* YZr2Sc4Si4Ge2 (P21/c), (100) surface: ML-RPBE adsorption energy of N by RPBE -1.0 eV
* Zn2GeSiP4 (I-4), Al substitutional on Ge (Al_Ge): ML-r2SCAN with HSE06 band edges (remark: further charges may be stable) transition level above valence band (0/-1) 0.0 eV
* SnSr6O8 (Fm-3m): ML-r2SCAN meta-GGA hole mass 2.2 m_e
* amorphous Ge70Se18Te12: ML-r2SCAN+rVV10 (remark: a learned potential made the glass) formation energy 0.1 eV/atom
* Sn2AlCu (Imm2): ML-r2SCAN meta-GGA bulk modulus 70 GPa
* BaGe2O5 (Cmce), Sr substitutional on Ba (Sr_Ba): ML-DD-RSH-CAM (remark: further charges may be stable) transition level above valence band (0/-1) 5.2 eV
* Ta4C3P (Pm-3m), (100) slab: ML-r2SCAN meta-GGA adsorption energy of H by r2SCAN -0.2 eV
* Cu2PdLa (Pmma), (001) slab: ML-RPBE adsorption energy of O by RPBE -1.6 eV